Surrogate-model predictions

Q: What does ML-predicted HSE06 give for As on Si's site next to S on Si's site in 4H-SiC [P63mc] (remark: shallow levels aren't counted)?
A: The charge-state transition level (+1/0) under the CBM is 0.1 eV.